These calculated values have been blurred a little, so none is exact.

What does approximate HSE06 give for the binding energy Eb (energy cost of separating the pair) for n-type limit, EF = Ec of the Sb_{Ge}–H_{i} center in rutile germanium oxide (P42/mnm)? about -0.47 eV.
Approximate r²SCAN energy required to form a vacancy for the W–vacancy pair moving on the Ni sublattice in nickel (Fm-3m, fcc): about 1.2 eV.
The value we adopt for the approximate r²SCAN grain boundary segregation free energy of La dissolved in Mo at 900 K is about -2.0 eV.
Q: What is the approximate r²SCAN lowest site segregation energy ΔE_seg for Tl dissolved in Au at 450 K? A: about -0.47 eV.
For the valence band offset Ev(InAs) − Ev(In0.5Ga0.5Sb) of the InAs/Ga0.5In0.5Sb interface grown on In0.125Al0.875Sb(001), approximate HSE06+SOC yields about -0.6 eV.
The approximate r²SCAN work of separation W_sep without relaxation for a crystalline MoRu/ZrO2 stack, interfacial oxygen 2 nm⁻² (remark: a learned potential made the glass) is 3.01 J/m^2.
For a P42/mmc PtS (100)/P-62m CaAgAs (0001) junction, we find the approximate r2SCAN+rVV10 with HSE06 band edges valence band offset Ev(PtS) − Ev(CaAgAs) to be about -1.1 eV.
Method: approximate r²SCAN; property: interfacial segregation energy relative to bulk InP; structure: Al- or In-site Mg at the In0.5Al0.5As-on-InP(001) interface (areal density 1.43 × 10¹⁴ cm⁻²); value: -0.08 eV.
In this work, the transition level ε(0/+1) measured from the VBM for the Ca_{Al}–Mg_{Al} center in α-aluminium oxide (R-3c) (remark: the host may rearrange around Ca_Al–Mg_Al(+1)) at the approximate HSE06 level is about 0.8 eV.
The table lists the approximate r²SCAN lowest site segregation energy ΔE_seg for Ge dissolved in Ti at 850 K as about -0.09 eV.
The metastable transition level ε(0/+1) measured from the VBM that approximate r²SCAN assigns to Y on Al's site next to interstitial H in alpha-Al2O3 (R-3c) is about 5.01 eV.
The table lists the approximate r2SCAN+rVV10 with HSE06 band edges ΦBn for the Fm-3m Pt (111)/F-43m InP (111)B contact (remark: this method failed a lab check: a barrier's change between two metals on one substrate) as about 0.08 eV.
For the Si0.75Ge0.25/Si(110) heterointerface (remark: the alloy is an ordered stand-in), the valence band offset Ev(Si0.75Ge0.25) − Ev(Si) expected from approximate HSE06 is about 0.1 eV.
The entry for the Ge_{Si}–N_{Si} center in diamond cubic elemental silicon records the approximate HSE06 binding energy Eb (energy cost of separating the pair) for Ge_{Si} (q = 0) + N_{Si} (q = -1) -> (Ge_{Si}–N_{Si}) (q = -1) as -0.01 eV.
